Estimated by a model fitted to DFT

{"compound": "monoclinic HfO2", "system": "one Li atom in an interstitial position in the first coordination shell of F on the O sublattice", "method": "surrogate HSE06", "stabilization energy of the pair in F_O(+1) + Li_i(+1) → F_O–Li_i(+2) [eV]": -0.19}
{"compound": "germanium", "system": "substitutional C on the Ge site and a single Fe interstitial side by side", "method": "estimated HSE06", "binding energy (positive if they attract) (Fermi level at the conduction band's bottom) [eV]": 0.11}
{"compound": "cubic GaAs", "system": "Ga_As-Co_i complex", "method": "ML-estimated HSE06", "binding energy in the neutral charge state [eV]": 1.69}